Estimates for ideal, clean interfaces

- orthorhombic Ag3AsS4(010) on top of tetragonal Bi2O2Te(101): estimated r²SCAN+rVV10 W_sep 0.44 J/m2
- P4/mmm FePt(001) on I4/mmm TiGa3(001): estimated r²SCAN+rVV10 W_sep 5.13 J/m2
- cubic NiAl(110) on top of bcc Nb(111): estimated r²SCAN+rVV10 W_sep 3.57 J/m2
- Co(0001) on a RuB2(210) substrate: estimated r²SCAN+rVV10 (remark: this method has passed no lab check, and failed one on pairs that react) W_sep 3.87 J/m2